| Compound | Symmetry | Method | Electron effective mass m* [m0] |
|---|---|---|---|
| triclinic C9H11BO4 | P-1, No. 2 | ML-r2SCAN+rVV10 | 5.1 |